Formula  Space group  Theory  Result
Ca8AgGa2  C2/m  ML-DFT-r2SCAN  reflectance at a wavelength of 550 nm 57.0 %
cubic CsHgAt3  Pm-3m, No. 221  ML-r2SCAN+rVV10  longitudinal wave speed cL 2.24 km/s
tetragonal RuPO4  I4_1md, No. 109  ML-PBEsol+U  maximum thickness-shear-mode (TSM) coupling coefficient k² 0.4 %
Mo3Cr2MnP4  Pm  ML-DFT-r2SCAN  energy of the lowest non-ferromagnetic order relative to the ferromagnetic state -47 meV per magnetic atom